ML-HSE06 on a learned potential's paths gives diffusion of interstitial Mg in BiMg$_{2}$S$_{2}$(AsS$_{4}$) [Pnma, #62] (ion charge: 2, path: the easiest) a migration energy of 0.73 eV. ML-DFT (r2SCAN) predicts that Sn in the Mo matrix (T = 450 K) has a segregation free energy at grain boundaries (ΔF$_{seg}$) of -0.95 eV. ML-DFT (r2SCAN) predicts that amorphous P33Si26Al25B16 oxide (remark: a learned potential made the glass) has a DC dielectric constant of 4.27. ML-r2SCAN+rVV10 with HSE06 band edges predicts that 1L-h-BN/cadmium(0001) (remark: this method failed a lab check) has an n-type Schottky barrier height of 2.42 eV. ML-r2SCAN+rVV10 gives the orthorhombic perovskite-type yttrium orthoaluminate (001)–titanium(0001) interface (remark: this method failed a lab check) an interfacial work of separation of 2.62 J m⁻². ML-hybrid DFT (HSE06) gives KNaS$_{2}$O$_{7}$ [P$\bar{1}$, #2] a clamped-ion dielectric permittivity ε(∞) of 2.17. ML-r2SCAN+U gives Na$_{3}$ScO$_{4}$ [P2/c, #13] a formation energy of -2.15 eV/atom. ML-DFT (r2SCAN) predicts that amorphous Sb18Sn41Te32Se9 (remark: a learned potential made the glass) has a DC dielectric constant of 41.8. ML-DFT (r2SCAN) gives Y$_{3}$W$_{5}$N$_{12}$ [Ia$\bar{3}$d, #230] a formation energy of -0.92 eV/atom. ML-DFT (r2SCAN) gives a-(SiO$_{2}$)$_{0.53}$(SrO)$_{0.28}$(TiO$_{2}$)$_{0.19}$ (remark: a learned potential made the glass) a DC dielectric constant of 9.2. ML-r2SCAN with hybrid band edges gives the amorphous Sc$_{0.5}$Si$_{0.5}$O$_{1.07}$N$_{0.46}$–1L-MoSe$_{2}$ interface (remark: a learned potential made the glass; this method failed a lab check) a ΔE$_{c}$ (Sc$_{0.5}$Si$_{0.5}$O$_{1.07}$N$_{0.46}$ relative to MoSe$_{2}$) of 1.93 eV. ML-DFT (r2SCAN) gives neutral Va$_{N}$ in LaZr$_{5}$N$_{6}$ [C2/m, #12] (μ_N at the N-rich limit) a defect formation enthalpy ΔH$_{f}$ of 3.59 eV. ML-DFT (r2SCAN) predicts that Ba$_{3}$OS$_{2}$ [C2/c, #15] has a rigidity modulus of 20.8 GPa. ML-DFT (r2SCAN) predicts that the (001) surface of Ni2Mn [Pbcn] has a vacuum work function of 4.52 eV. ML-DFT (r2SCAN) predicts that HfTa$_{3}$Cr$_{2}$W$_{3}$N$_{3}$ [Amm2, #38] has a B$_{0}$ of 292 GPa. ML-DD-r2SCANH with spin-orbit coupling predicts that Cs2LiNbS4 [Fddd] has a predicted VBM–CBM gap of 4.56 eV.